SmRhSn in P$\bar{6}$2m, no. 189, (11$\bar{2}$1)-oriented surface; ML-RPBE; adsorption energy of COOH by RPBE -1.20 eV
K$_3$GeTe$_3$ in P$\bar{1}$, no. 2, (010)-oriented surface; an ML model of the study of adsorption in HSE06 (starting from r2SCAN+rVV10's structures); adsorption energy of CO by HSE06 -0.17 eV
ThMoSi2 in Cmcm, (111) surface; ML-RPBE; adsorption energy of S by RPBE -2.02 eV
CuTi$_3$S$_6$ in I4$_1$/amd, no. 141, (110)-oriented surface; an ML model of the study of adsorption in HSE06 (starting from r2SCAN's structures); adsorption energy of CO by HSE06 -0.63 eV
Mg$_2$C$_3$ in C2/m, no. 12, (20$\bar{1}$)-oriented surface; ML-RPBE; adsorption energy of CO by RPBE -0.48 eV
ordered Ge$_{0.5}$Sn$_{0.5}$ in F$\bar{4}$3m, no. 216, (211)-oriented surface; ML-RPBE; adsorption energy of H by RPBE -0.10 eV
AgNbSe2 in P21/m, (10-1) surface; ML-BEEF-vdW, on RPBE's structures; adsorption energy of H by BEEF-vdW 0.42 eV
Mg$_2$Pd$_5$Sn in Pbam, no. 55, (111)-oriented surface; ML-RPBE; adsorption energy of H by RPBE -0.46 eV